amorphous (ZrO2)0.765(Y2O3)0.235
functional: ML-r²SCAN+rVV10
remark: a learned potential made the glass
density: 5.39 g/cm³

NiP/GaN (0001) Schottky junction
functional: ML-r2SCAN
interface energy: 1.48 J/m²

RuSb/3C-SiC (110) Schottky junction
functional: ML-r²SCAN with HSE06 band edges
remark: this method failed a lab check
electron barrier: 0.59 eV

Tm2Cu(TiO4)2(TeO3)2 (space group P-1)
functional: ML-r²SCAN and HSE06
electronic permittivity: 4.13